* cubic Na3OCl (110)/trigonal Pd3P2S8 (0001) junction: ML-r²SCAN+rVV10 with HSE06 band edges valence-band edge of the film above that of the substrate 1.28 eV
* In0.0625Ga0.9375As0.5Sb0.5/In0.0625Ga0.9375As on In0.375Al0.625As(001): ML-HSE06 + spin-orbit coupling (remark: this method failed a lab check) valence-band edge of the first layer above that of the second layer 0.36 eV
* LuCuSe2 (P3m1), V_Lu migration, ion charge: 1, path: the easiest: ML-HSE06 on a learned potential's paths migration energy barrier 1.58 eV
* amorphous Sb39Ge24Te37: ML-r2SCAN meta-GGA (remark: a learned potential made the glass) low-frequency dielectric constant 40.8
* glassy 52TiO2–48SiO2 (mol%): ML-r2SCAN meta-GGA (remark: a learned potential made the glass) form. energy -2.94 eV per atom
* Pd (001) on top of LiCl (110) (rock salt structure): ML-r²SCAN+rVV10 with HSE06 band edges φBn 4.14 eV
* Zr10Th3Li3 (P-4m2): ML-r2SCAN meta-GGA Drude plasma energy ħΩ_p 2.64 eV
* wadeite (K2ZrSi3O9), aluminum on the silicon site, optimal growth conditions for forming the defect: ML-r²SCAN with HSE06 band edges (remark: further charges may be stable) formation energy with the Fermi level at midgap 0.33 eV
* glassy 63.9SiO2–20.4Al2O3–15.6Ga2O3 (mol%): ML-r²SCAN+rVV10 (remark: a learned potential made the glass) energy of formation from the elements -2.78 eV per atom
* junction between AgTaO3 and SrSnO3 grown on Ba0.5Ca0.5HfO3(001): an ML model of a dielectric-dependent hybrid + spin-orbit coupling (remark: this method failed a lab check) conduction-band edge of the second layer above that of the first layer -0.11 eV
* Al3NbO6 (P1), aluminum self-interstitial: ML-r²SCAN with HSE06 band edges (remark: further charges may be stable) ε(0/-1) − Ev 2.47 eV
* amorphous Si70Al24La6 oxynitride with 40% N: ML-r2SCAN meta-GGA (remark: a learned potential made the glass) form. energy -2.20 eV per atom